These calculated values have been blurred a little, so none is exact.

The value we adopt for the approximate r2SCAN upper limit of the migration energy for three-dimensional diffusion of migration of the In_Y–V_Y pair in YOF (yttrium oxide fluoride) (R-3m, No. 166, rhombohedral, triply negative) is about 3.70 eV.
The approximate r²SCAN+rVV10 with HSE06 band edges functional places the conduction band lineup (HfSeS measured from HfS2) for the 2D heterostructure HfSeS/HfS2 at about -0.27 eV.
The approximate r2SCAN number for the upper limit of the migration energy for three-dimensional diffusion of Ar_i diffusion in ZrO2 (zirconium(IV) oxide) (P21/c, No. 14, monoclinic, net charge 0) is 3.3 eV.
Entry for β-Al1.5In0.5O3/β-Al0.75Ga1.25O3 on β-Al0.75Ga1.25O3(−201) (remark: this method failed a lab check: barrier for holes): approximate dielectric-dependent hybrid + SOC valence band lineup (β-Al1.5In0.5O3 measured from β-Al0.75Ga1.25O3) = 0.15 eV.
Property: W_sep (unrelaxed); system: the interface between Mo3Sr and a-HfO2 (remark: a learned potential made the glass); approximate r2SCAN value: 2.9 J m-2.
